SiGe(110) with a PdAs₂ overlayer; ML-r²SCAN with HSE06 band edges (remark: this method failed a lab check); Φ_Bp 0.30 eV
InGaAs₂(110) with a Pd₂Si overlayer; ML-r²SCAN with HSE06 band edges (remark: this method failed a lab check); Φ_Bp 0.51 eV
Nb3Pt on diamond(110); ML-r²SCAN with HSE06 band edges (remark: this method failed a lab check); Φ_Bp 1.08 eV
ZnO(10-10) with a ZrOs overlayer; ML-r²SCAN with HSE06 band edges (remark: this method failed a lab check); Φ_Bp 2.74 eV
F-terminated diamond(111) with a Pt₃Sn overlayer; ML-r²SCAN with HSE06 band edges (remark: this method failed a lab check); Φ_Bp 4.16 eV
Si(001) with a Mo₂N overlayer; ML-r²SCAN with HSE06 band edges (remark: this method failed a lab check); Φ_Bp 0.55 eV
ZnO(0001) with a Ti₃Pt₅ overlayer; ML-r²SCAN with HSE06 band edges (remark: this method failed a lab check); Φ_Bp 3.21 eV
diamond(111) with a CoGa₃ overlayer; ML-r²SCAN with HSE06 band edges (remark: this method failed a lab check); Φ_Bp 1.08 eV
AlGaN₂(000-1) with a Nb₃Pt overlayer; ML-r²SCAN with HSE06 band edges (remark: this method failed a lab check); Φ_Bp 2.57 eV
ZnO(000-1) with a Nb₄N₅ overlayer; ML-r²SCAN with HSE06 band edges (remark: this method failed a lab check); Φ_Bp 2.31 eV
AlN(000-1) with a NbCr₂ overlayer; ML-r²SCAN with HSE06 band edges (remark: this method failed a lab check); Φ_Bp 3.62 eV
ZnS(001) with an Y₅Ge₃ overlayer; ML-r²SCAN with HSE06 band edges (remark: this method failed a lab check); Φ_Bp 2.63 eV
In₂AsP(110) with a VH₂ overlayer; ML-r²SCAN with HSE06 band edges (remark: this method failed a lab check); Φ_Bp 0.94 eV
LaB6 on β-Ga2O3(010); ML-r²SCAN with HSE06 band edges (remark: this method failed a lab check); Φ_Bp 4.02 eV
InGaAs₂(001) with a Ni₃B overlayer; ML-r²SCAN with HSE06 band edges (remark: this method failed a lab check); Φ_Bp 0.50 eV
ZnO(000-1) with a NbSn₂ overlayer; ML-r²SCAN with HSE06 band edges (remark: this method failed a lab check); Φ_Bp 2.03 eV
β-Ga₂O₃(001) with an Ir₂Si overlayer; ML-r²SCAN with HSE06 band edges (remark: this method failed a lab check); Φ_Bp 3.56 eV
InGaP₂(110) with a CoGa₃ overlayer; ML-r²SCAN with HSE06 band edges (remark: this method failed a lab check); Φ_Bp 0.89 eV
CdS(0001) with a TiNi overlayer; ML-r²SCAN with HSE06 band edges (remark: this method failed a lab check); Φ_Bp 2.40 eV
Cd₂SeTe(110) with a ZrNi₂Si₂ overlayer; ML-r²SCAN with HSE06 band edges (remark: this method failed a lab check); Φ_Bp 1.19 eV
Ti4P3 on Ge(111); ML-r²SCAN with HSE06 band edges (remark: this method failed a lab check); Φ_Bp 0.09 eV
CdS(10-10) with a NbRh overlayer; ML-r²SCAN with HSE06 band edges (remark: this method failed a lab check); Φ_Bp 2.00 eV
Cd₂SeTe(001) with an YIr₂ overlayer; ML-r²SCAN with HSE06 band edges (remark: this method failed a lab check); Φ_Bp 1.30 eV
diamond(001) with an ErZn₁₂ overlayer; ML-r²SCAN with HSE06 band edges (remark: this method failed a lab check; 4f levels left out); Φ_Bp 0.83 eV
AlGaN₂(0001) with a ScGa₂ overlayer; ML-r²SCAN with HSE06 band edges (remark: this method failed a lab check); Φ_Bp 2.63 eV
Ge(001) with a TiNi₃ overlayer; ML-r²SCAN with HSE06 band edges (remark: this method failed a lab check); Φ_Bp 0.13 eV
AlP(001) with a MoNi₃ overlayer; ML-r²SCAN with HSE06 band edges (remark: this method failed a lab check); Φ_Bp 1.44 eV
AlGaN₂(0001) with a Pt₂Si overlayer; ML-r²SCAN with HSE06 band edges (remark: this method failed a lab check); Φ_Bp 2.23 eV
β-Ga₂O₃(001) with a Mg₅Ga₂ overlayer; ML-r²SCAN with HSE06 band edges (remark: this method failed a lab check); Φ_Bp 4.21 eV
Ga₂AsP(110) with a Nb₃Te overlayer; ML-r²SCAN with HSE06 band edges (remark: this method failed a lab check); Φ_Bp 0.76 eV
Zr2Si on ZnTe(001); ML-r²SCAN with HSE06 band edges (remark: this method failed a lab check); Φ_Bp 0.79 eV
6H-SiC(0001) with an ErPt₃ overlayer; ML-r²SCAN with HSE06 band edges (remark: this method failed a lab check; 4f levels left out); Φ_Bp 1.51 eV